Estimated by a model fitted to DFT

Calculations on Pm-3m ZrRh3(111) on R-3m B6O(0001) with ML-estimated r2SCAN+rVV10 (remark: this method failed a lab check: work of separation) yield a work of separation of 4.73 J/m².
With ML-estimated r2SCAN+rVV10, we obtain for Pm-3m Fe4N(100) on Pm-3m FeNi3(100) a work of separation of 5.34 J/m².
Calculations on P-31m SrSb2O6(10-12) on I41/a CaZnF4(001) with ML-estimated r2SCAN+rVV10 yield a work of separation of 1.2 J/m².
Calculations on P-4m2 AlInP2(112) [zincblende (110)] on P41212 MgAs4(101) with ML-estimated r2SCAN+rVV10 yield a work of separation of 1.05 J/m².
Calculations on Fm$\bar{3}$m potassium hexachloroplatinate (100) deposited on P$\bar{3}$1m cadmium metaarsenate (10$\bar{1}$0) with ML-estimated r2SCAN+rVV10 yield a work of separation of 0.32 J/m².
With ML-estimated r2SCAN+rVV10, we obtain for I4/mcm Co2B(110) on I-42d SiO2(001) (remark: this method failed a lab check: work of separation) a work of separation of 2.05 J/m².
Calculations on I$\bar{4}$2d magnesium germanium phosphide (001) deposited on P4/nmm lanthanum oxyfluoride (001) with ML-estimated r2SCAN+rVV10 yield a work of separation of 1.41 J/m².
Calculations on P6$_{3}$/mmc zinc(0001) deposited on Pnnm platinum dioxide (100) with ML-estimated r2SCAN+rVV10 (remark: this method failed a lab check: work of separation) yield a work of separation of 2.91 J/m².
Calculations on P6/mmm SrPd5(10-10) on I-4 ZnGa2Se4(100) with ML-estimated r2SCAN+rVV10 (remark: this method failed a lab check: work of separation) yield a work of separation of 1.18 J/m².
Calculations on P6/mmm YCu$_{5}$(11$\bar{2}$1) deposited on P3$_{1}$21 aluminum phosphate (0001) with ML-estimated r2SCAN+rVV10 (remark: this method failed a lab check: work of separation) yield a work of separation of 1.93 J/m².
Calculations on I4/mcm Hf2Ge(101) on P4/mmm TiAlN2(001) [rock salt (100)] with ML-estimated r2SCAN+rVV10 yield a work of separation of 2 J/m².
Calculations on Pnma SrRuO3(010) on R-3m NaTmS2(10-14) with ML-estimated r2SCAN+rVV10 (remark: this method failed a lab check: work of separation) yield a work of separation of 2.05 J/m².
With ML-estimated r2SCAN+rVV10, we obtain for Im-3m Nb(100) on I-4 ZnAl2Te4(100) (remark: this method failed a lab check: work of separation) a work of separation of 2.13 J/m².
With ML-estimated r2SCAN+rVV10, we obtain for P4/nmm PaAs$_{2}$(001) deposited on I4/m Ti$_{4}$O$_{5}$(001) a work of separation of 1.44 J/m².
With ML-estimated r2SCAN+rVV10, we obtain for R3m nickel(II) sulfide (11$\bar{2}$0) deposited on Fm$\bar{3}$m niobium carbide (100) a work of separation of 1.99 J/m².
Calculations on P6$_{3}$/mmc Hf$_{3}$Al$_{3}$C$_{5}$(0001) deposited on Fm$\bar{3}$m calcium sulfide (100) with ML-estimated r2SCAN+rVV10 (remark: this method failed a lab check: work of separation) yield a work of separation of 0.88 J/m².
Calculations on P6$_{3}$mc aluminum nitride (11$\bar{2}$0) deposited on P4$_{2}$/mnm magnesium bismuthate (101) with ML-estimated r2SCAN+rVV10 yield a work of separation of 3.14 J/m².
Calculations on the Ta-terminated tantalum diboride (0001)/ruthenium aluminide (110) interface with ML-estimated r2SCAN+rVV10 (remark: this method has passed no lab check, and failed one on pairs that react) yield a work of separation of 5.27 J/m².
Calculations on the molybdenum disilicide (110)/titanium aluminide (101) interface with ML-estimated r2SCAN+rVV10 (remark: this method has passed no lab check, and failed one on pairs that react) yield a work of separation of 3.54 J/m².
Calculations on Fd$\bar{3}$m LaNi$_{2}$(110) deposited on P6$_{3}$/mmc Pt$_{2}$B(0001) with ML-estimated r2SCAN+rVV10 yield a work of separation of 3.82 J/m².
With ML-estimated r2SCAN+rVV10, we obtain for P6$_{3}$/m Ti$_{3}$Se$_{4}$(10$\bar{1}$0) deposited on Cmcm Fe$_{3}$Al$_{2}$Si$_{4}$(010) a work of separation of 2.05 J/m².
With ML-estimated r2SCAN+rVV10, we obtain for P4/nmm lanthanum copper oxysulfide (001) deposited on Ibam silicon disulfide (010) a work of separation of 0.62 J/m².
Calculations on P$\bar{3}$m1 Ba$_{5}$Nb$_{4}$O$_{15}$(0001) deposited on P4/nmm lanthanum oxybromide (001) with ML-estimated r2SCAN+rVV10 yield a work of separation of 0.29 J/m².
Calculations on Fd-3m NdMg2(111) on Pm-3m CsAu(110) with ML-estimated r2SCAN+rVV10 (remark: this method failed a lab check: work of separation) yield a work of separation of 1 J/m².